1. Sn4Ag2BiP in P21/m: ML-HSE06 predicted energy gap 0.00 eV
2. ordered ZnSiSb0.5As1.5 in C2, Y substituting for Si (YSi): ML-r2SCAN with HSE06 band edges (remark: further charges may be stable) ε(+1/0) − E_v 0.10 eV